Surrogate-model predictions

crystal	theory	remark	result
Sr(001)/SrHfO₃(001) stack	ML-r²SCAN+rVV10	this method failed a lab check: a work of adhesion's change between two substrates	separation work 0.98 J m-2
CoPt(101) (P4/mmm)/AlAs(111)A (F4̄3m) interface	ML-r²SCAN+rVV10	this method failed a lab check: work of separation	ideal work of separation (W_sep) 1.95 J m-2